Approximate values from a learned model for possibly hypothetical materials (not first-principles results).

Calculations on trigonal CoO2 (P-3m1) with ML-PBEsol + spin-orbit coupling yield a resistivity ρ at 300 K of 30.6 μΩ-cm.
Calculations on the (1 0 -1) surface plane of monoclinic GaPt3Mn2 (C2/m) with ML-DFT-r2SCAN yield a γ_surf of 1.62 J m⁻².
Calculations on the (3 3 1) surface plane of cubic Al2Sc (Fd-3m) with ML-DFT-r2SCAN yield a γ_surf of 1.51 J m⁻².
Calculations on a H interstitial in rhombohedral B2AsN (R3m) with an ML model of the study of a defect (r²SCAN+rVV10, against HSE06's band edges) (remark: further charges may be stable) yield a ΔHf of the defect at EF = E_VBM + Eg/2 in its most favorable growth limit of 2.96 eV.
With ML-r²SCAN+rVV10, we obtain for glassy Zn0.51Hf0.26Al0.23O1.375 (remark: a learned potential made the glass) a Young's modulus of 115 GPa.
With ML-DFT-r2SCAN, we obtain for the (1 3 1) surface plane of triclinic Rh13Si2 (P-1) a WF of 5.07 eV.
Calculations on rhombohedral Ga8Mg16Si3B8Sb (R-3) with ML-DFT-r2SCAN yield a formation energy from the elements of -0.07 eV/atom.
Calculations on Sr2AlSbO5 (P-1) with ML-DFT-HSE06 yield an estimated Eg of 4.11 eV.